Estimates, from a fitted model

For each compound: ML-estimated Debye temperature [kelvin]; ML-estimated enthalpy of formation ΔH_f [eV/atom]; ML-estimated mean atomic volume [Å³]; ML-estimated Young's modulus [GPa]
Gd₃Fe₀.₁₃Ni₁.₈₇ | 184 -0.29 23 54
Pt₂CaAs₂ | 210 -0.76 18.7 69
SnTiDy₂ | 235 -0.55 25 92
W₂Mn₂Sr | 248 0.14 19.2 119
Fe2S9 | 315 -0.27 19.9 58
Sn₃Ga₂AlZr₅Lu | 321 -0.69 21 156
Sn₂Au₂Sr | 162 -0.53 25 47.9
In₅IrGd | 230 -0.47 23 107
Os₂Zn₂O₇ | 476 -1.34 10.9 198
NiInY | 262 -0.54 20 93
DyAl₂Bi₁.₉₂Pb₀.₀₈ | 193 -0.38 28 65
InCoS | 333 -0.45 16.9 136
NiMgDy | 245 -0.29 21 65
NdGeC | 312 -0.50 18.5 122
Ca₀.₁₅Ba₀.₈₅Ag₂SnSe₄ | 161 -0.82 27 37.0
Nb₄Cs₆Se₂₅ | 149 -0.80 31 23.1